# Properties predicted by machine learning for real and hypothetical materials (not calculations)

When a H interstitial (H(i)) in Sc2VIn15O24 [P-1, triclinic] (in the growth environment that most promotes this defect) is calculated with ML-r2SCAN with HSE06 band edges (remark: further charges may be stable), the defect formation energy with E_F halfway between the VBM and CBM is 0.31 eV.

We ran ML-r2SCAN+rVV10 on BL FeC2N2O2 (remark: this method failed a lab check) and found that its ideal work of separation is 0.305 J m⁻².

When Pr on Cd's site in MgCdGe2As4 [I-4] is calculated with ML-r2SCAN+rVV10 with HSE06 band edges (remark: further charges may be stable; 4f levels left out), the (+/0) thermodynamic transition level above the valence band edge is 1.06 eV.

When CsGeH3 [Pnma, orthorhombic] is calculated with ML-DFT-r2SCAN, the ε_inf is 3.37.

When an AuIn2/Si(100) Schottky contact is calculated with ML-DFT-r2SCAN, the interfacial energy γ is 0.89 J m⁻².

When TiS3 monolayer contacted by Pd(111) is calculated with ML-r2SCAN+rVV10, the unrelaxed W_sep is 1.71 J m⁻².

When the LiPb(11-20) [R-3m]/InAs(100) [F-43m] interface is calculated with ML-r2SCAN+rVV10 with HSE06 band edges (remark: this method failed a lab check), the Schottky barrier height for electrons is -0.36 eV.

When Rb2ZnIn2Te5 [P21, monoclinic] (calculated at 300 K) is calculated with ML-r2SCAN+rVV10, the lattice thermal conductivity κ_l in the absence of isotopic disorder is 0.51 W/m-K.

We ran ML-DFT-r2SCAN on Ca3TiIrPd [Cm, monoclinic] and found that its ΔH_f is -0.48 eV/atom.

When the MgSSe (Se content 62.5%)–InP heterointerface, pseudomorphic on InP(001) is calculated with ML-HSE06 + SOC (remark: this method failed a lab check), the band offset CBM(InP) − CBM(MgS0.375Se0.625) is -0.83 eV.

We ran ML-DFT-r2SCAN on a Ti2AlN/Ge(100) Schottky contact and found that its interfacial energy γ is -0.28 J m⁻².

We ran ML-DFT-r2SCAN on ordered Sr0.6Ca0.4Br2 [P4/mmm, tetragonal] and found that its r2SCAN electronic dielectric constant is 3.17.